Surrogate-model predictions

{"formula": "bulk 2H-WS2", "case": "complex of an interstitial Li atom and substitutional Ge on the W site at nearest-neighbour separation", "xc": "surrogate HSE06", "remark": "shallow levels aren't counted", "position of the 0/-1 level above the VBM [eV]": 0.12}
{"formula": "α-quartz SiO2", "case": "Mg_Si-Te_O complex", "xc": "surrogate HSE06", "remark": "shallow levels aren't counted", "energy of the +1/0 transition below the conduction band bottom [eV]": 5.04}
{"formula": "bixbyite In2O3", "case": "complex of C substituting for O and Fe occupying one In site at nearest-neighbour separation", "xc": "estimated HSE06", "remark": "shallow levels aren't counted", "+5/+3 level relative to the VBM [eV]": 1.69}
{"formula": "2H-AlN", "case": "Ba at a site normally held by Al adjacent to a single P atom replacing N", "xc": "ML-predicted HSE06", "remark": "shallow levels aren't counted", "thermodynamic charge transition level (+5/+4) from the valence band [eV]": 0.26}